Estimated by a model fitted to DFT

ML-HSE06 gives a nearest-neighbor pair of silicon in place of one hafnium atom and carbon at a hafnium site in monoclinic HfO2 (remark: shallow levels aren't counted) a transition level for +4/+3 relative to the VBM of 0.06 eV. estimated HSE06 gives As on the C sublattice paired with Cl occupying one C site at nearest-neighbour distance in 4H-SiC (P63mc) a binding energy (positive if they attract) (between neutral defects) of 0.59 eV. ML-HSE06 gives the first-neighbour pair formed by substitutional S on the O site and Mn at an interstitial site in α-Al2O3 (remark: shallow levels aren't counted) an energy of the +6/+5 transition above the valence band top of 0.03 eV. ML-predicted HSE06 predicts that F on N's site next to Zr on Ga's site in wurtzite GaN has a binding energy (positive if they attract) (between neutral defects) of 0.56 eV.